Estimates for ideal, clean interfaces

a cubic iron rhodium (110)/hexagonal SrAgP(101̄0) stack was studied in ML-estimated r2SCAN+rVV10 (remark: this method failed a lab check: work of separation), where its work of interfacial separation equals 1.66 J m-2. Within ML-estimated r2SCAN+rVV10, P-3m1 Sc2C(0001) on I-42d SiO2(101) (remark: this method failed a lab check: work of separation) is found to have a work of interfacial separation of 3.11 J m-2. Within ML-estimated r2SCAN+rVV10, an orthorhombic tantalum(V) nitride (001)/trigonal praseodymium oxysulfide (0001) stack is found to have a work of interfacial separation of 1.68 J m-2. an orthorhombic platinum monogermanide (101)/trigonal tantalum hemicarbide (011̄1) stack was studied in ML-estimated r2SCAN+rVV10, where its work of interfacial separation equals 3.09 J m-2. Within ML-estimated r2SCAN+rVV10, F-43m CdS(100) on P4/nmm SrTiN2(001) is found to have a work of interfacial separation of 0.91 J m-2. Within ML-estimated r2SCAN+rVV10, a cubic YbHg(100)/cubic rubidium chloride (110) stack (remark: this method failed a lab check: work of separation) is found to have a work of interfacial separation of 0.41 J m-2. a C15 NdMg₂(110)/zircon-type calcium chromate (101) stack was studied in ML-estimated r2SCAN+rVV10 (remark: this method failed a lab check: work of separation), where its work of interfacial separation equals 3.02 J m-2. Within ML-estimated r2SCAN+rVV10, an orthorhombic niobium monoboride (001)/monoclinic yttrium disilicate (010) stack (remark: this method failed a lab check: work of separation) is found to have a work of interfacial separation of 1.46 J m-2. an orthorhombic dicalcium stannide (100)/trigonal cadmium metaarsenate (101̄2) stack was studied in ML-estimated r2SCAN+rVV10, where its work of interfacial separation equals 2.79 J m-2. Within ML-estimated r2SCAN+rVV10, Pm-3n Nb3Pt(110) on Pm-3m YPd3(111) is found to have a work of interfacial separation of 3.64 J m-2. Within ML-estimated r2SCAN+rVV10, a B2 TiRe(111)/cubic PdCu₃(111) stack is found to have a work of interfacial separation of 3.75 J m-2. Within ML-estimated r2SCAN+rVV10, a hexagonal nickel nitride (0001)/antifluorite sodium oxide (111) stack (remark: this method failed a lab check: work of separation) is found to have a work of interfacial separation of 0.78 J m-2. Pnma PtGe(101) on Ccce AuSn4(001) was studied in ML-estimated r2SCAN+rVV10, where its work of interfacial separation equals 1.63 J m-2. Within ML-estimated r2SCAN+rVV10, a β′-TaRu(111)/rhombohedral zinc hexafluorostannate (011̄2) stack (remark: this method failed a lab check: work of separation) is found to have a work of interfacial separation of 2.65 J m-2. Within ML-estimated r2SCAN+rVV10, a hexagonal beryllium(0001)/cubic potassium bromide (110) stack (remark: this method failed a lab check: work of separation) is found to have a work of interfacial separation of 0.31 J m-2. Within ML-estimated r2SCAN+rVV10, an orthorhombic trinickel boride (001)/hexagonal thulium(101̄1) stack is found to have a work of interfacial separation of 4.29 J m-2.